All results below come from a machine-learned surrogate that estimates what the named method would give; none is a calculation or measurement. Some random noise has been added.

Q: What is the ML-estimated HSE06 incremental binding energy (separate cluster and interstitial minus the combined complex, all neutral) for the complex formed when an interstitial Pd atom joins the vacancy-centred Sn4V cluster in silicon? A: 1.6 eV.
The predicted pair stabilization energy (energy saved by combining two neutral defects into a neutral complex) for the Se_Ge substitutional defect and Pd at a site normally held by Ge in adjacent positions in the Ge lattice, using ML-estimated HSE06, is 2.24 eV.
The value we adopt for the ML-estimated HSE06 pair binding energy of a pair of adjacent defects in germanium comprising Li on a host lattice site and an interstitial F atom (remark: all defects neutral) is 1.5 eV.
The stepwise interstitial binding energy obtained with ML-estimated HSE06 for the Co_i defect attached to the Si4V complex in Ge (remark: all defects neutral) is about 3.71 eV.
The neutral-interstitial binding energy obtained with ML-estimated HSE06 for an extra Co atom between lattice sites trapped by the vacancy-dopant cluster As4V in germanium is 2.6 eV.
ML-estimated HSE06 binding energy (cost of moving the two defects far apart, all species neutral) for one Pt atom in place of a host Ge atom in the first coordination shell of the Li_i defect in SiGe: 1.8 eV.
The ML-estimated HSE06 value of the overall binding energy for a dopant-vacancy complex of composition Be3SnV in Ge (remark: all defects neutral) is 2.9 eV.
For the defect-pair binding energy (all species neutral, positive for attraction) of a substitutional Mg atom and the Cl interstitial on neighbouring sites in Ge (Fd-3m), ML-estimated HSE06 yields 1.74 eV.
Estimated interstitial-to-cluster binding energy for an interstitial Ti atom added to a vacancy decorated with two In on adjacent substitutional sites in germanium (remark: all defects neutral) (ML-estimated HSE06): 1.9 eV.
What does ML-estimated HSE06 give for the sequential binding energy (energy with which the preformed neutral cluster holds one further neutral interstitial) of the defect in Ge made by adding the Li interstitial to the vacancy-dopant cluster B2V? 2.1 eV.
Entry for substitutional W on the Si site and a single Ti interstitial on neighbouring sites in Si (Fd-3m): ML-estimated HSE06 pair binding energy (energy of the isolated neutral defects minus that of the neutral pair) = 2.0 eV.
For the incremental binding energy (separate cluster and interstitial minus the combined complex, all neutral) of the vacancy-centred PV cluster in Ge (Fd-3m) with an interstitial Cr atom attached, ML-estimated HSE06 yields about 3.3 eV.
For Ba at a site normally held by Ge next to one As atom in place of a host Si atom in SiGe (F-43m), the neutral-pair binding energy (positive when the pair is more stable than its separate neutral parts) expected from ML-estimated HSE06 is 1.6 eV.
Method: ML-estimated HSE06; property: neutral-pair binding energy (positive when the pair is more stable than its separate neutral parts); structure: substitutional Mg on the Ge site and a single Pd interstitial side by side in Ge (Fd-3m); value: about 1.5 eV.
